Learned estimates of DFT results (not simulated directly).

Compound; Space group; System; Method; Remark; Result
Y10Zn2Si2Ru6Rh; P4/mmm; -; ML-DFT (r2SCAN); -; predicted band gap 0.00 eV
beta-tungsten; -; dilute limit of Mn doping; ML-DFT (r2SCAN); -; heat of solution from its element 0.48 eV
Au3MnGa3; Ia-3d; -; ML-DFT (r2SCAN); -; shear modulus 29.1 GPa
Ag2F(10-10)/GaAs(111)A interface, coincidence cell 3; -; -; ML-r²SCAN+rVV10; this method failed a lab check; work of separation 1.70 J/m²
BaSr7Hg8P8; P4/nmm; -; ML-r²SCAN+rVV10; -; formation energy -0.84 eV per atom
Mg2CoGa3; P6_3/mmc; -; ML-DFT (r2SCAN); -; formation energy -0.17 eV per atom
Hf2Cr2Cu2Sn2Se13; Imma; -; ML-HSEsol; without LO-TO splitting; highest zone-center phonon 280 cm⁻¹
yttrium indium oxide; R-3c; -; ML-DFT (r2SCAN); -; electron effective mass 0.39 electron masses